Q: What does ML-DFT (r2SCAN) give for Cs40La10CrTe9Bi20 (space group P-1)?
A: The predicted bandgap energy is 0.65 eV.

Task: estimate the ML-DFT (r2SCAN) result for rhombohedral Ru2GaSn3 (space group R3m).
Answer: predicted bandgap energy 0.00 eV

Task: estimate the ML-DFT (r2SCAN) result for LiV4N7 (space group Pmn21).
Answer: predicted bandgap energy 1.04 eV

Task: estimate the ML-DFT (r2SCAN) result for monoclinic Os8Ir15Au4 (space group C2/m).
Answer: predicted bandgap energy 0.00 eV